At the ML-r2SCAN+U level, a (001)-oriented surface of monoclinic NiS2O7 (#4) shows an E_vac − E_VBM of 9.05 eV. According to ML-r2SCAN+rVV10, C12H16FeN6O2P2 (P-1) has a hole mass of 25.4 m₀. At the ML-DFT-r2SCAN level, LaNiB4 (I4/mmm) shows an estimated band gap E_g of 0.00 eV. According to ML-r2SCAN+rVV10 with HSE06 band edges, the tetragonal AlInP2 (100) [zincblende (110)]/β-ZrMo2O8 (20-1) heterojunction has a hole barrier from AlInP2 into ZrMo2O8 of 3.03 eV. At the ML-r2SCAN+rVV10 with HSE06 band edges level, Os (0001) bonded to MgO (001) shows a φ_Bn of 4.27 eV. According to ML-r2SCAN+rVV10 with HSE06 band edges, a film of tetragonal CoPt (001) on orthorhombic Sr2Ge (001) (remark: this method failed a lab check) has a φ_Bn of 0.49 eV. At the ML-DFT-r2SCAN level, Ag2Ga3Al (P-4m2) shows an elastic shear modulus of 20.5 GPa. At the ML-r2SCAN+U level, tetragonal RuVSr3O7 (#107) shows an estimated band gap E_g of 0.00 eV.